Output of a DFT surrogate for known or invented materials (not simulated directly):

Q: What does ML-r2SCAN meta-GGA give for RbPaV₂O₈ (rubidium protactinium vanadium oxide) (P-3m1, #164)?
A: The m_e* is 2.19 m₀.

Q: What does ML-r2SCAN meta-GGA give for CuGaAl₂O₅ (copper gallium aluminum oxide) (P3m1, #156)?
A: The m_e* is 0.53 m₀.

Task: estimate the ML-HSE06+SOC result for Na₂Ni₂USe₄ (sodium nickel uranium selenide) (P-1, #2).
Answer: m_e* 3.4 m₀

Q: What does ML-r2SCAN meta-GGA give for Na3Sc2NpSe6 (C2/m)?
A: The m_e* is 0.69 m₀.